Within ML-r²SCAN+rVV10, Y18As9Pd13Se8S6 [Cmmm] is found to have a reflectivity (550 nm) of 36 %. Within ML-DFT-r2SCAN, Sc8FeCo2 [C2/m] is found to have an ωp,min of 1.3 eV.